TaTi3 [Fm-3m], titanium vacancy diffusion, path: the easiest by ML-r2SCAN on a learned potential's paths => activation barrier for hopping 0.44 eV